Neural-network predictions (not calculations).

According to ML-DFT-r2SCAN, IrCo2W (P4/mmm, tetragonal) has a plasmonic quality factor −ε_1/ε_2 at 633 nm of 0.0.
At the ML-DFT-r2SCAN level, Sn5Pd2 (I-4, tetragonal) shows a plasmonic quality factor −ε_1/ε_2 at 633 nm of 0.5.
At the ML-r2SCAN+rVV10 level, SrRaAs6 (Cm, monoclinic) shows a plasmonic quality factor −ε_1/ε_2 at 633 nm of 0.0.
According to ML-DFT-r2SCAN, Zn5PdSr6 (Cmmm, orthorhombic) has a plasmonic quality factor −ε_1/ε_2 at 633 nm of 0.5.
According to ML-DFT-r2SCAN, La5YIn4 (P4/mmm) has a plasmonic quality factor −ε_1/ε_2 at 633 nm of 0.2.
According to ML-DFT-r2SCAN, Ga8RuMg2 (Pma2, orthorhombic) has a plasmonic quality factor −ε_1/ε_2 at 633 nm of 0.2.
According to ML-DFT-r2SCAN, Rh3SrSi (P4/nmm, tetragonal) has a plasmonic quality factor −ε_1/ε_2 at 633 nm of 0.2.
According to ML-DFT-r2SCAN, CoZnNi4Hf2 (P-3m1, trigonal) has a plasmonic quality factor −ε_1/ε_2 at 633 nm of 0.1.